Machine-learning estimates, not calculations

crystal, space group, case, method, remark, ε(-1/-2) referenced to the valence band edge [eV]
wurtzite GaN, P63mc, V_Ga defect and In on the Ga sublattice on neighbouring sites, ML-predicted HSE06, shallow levels aren't counted, 1.85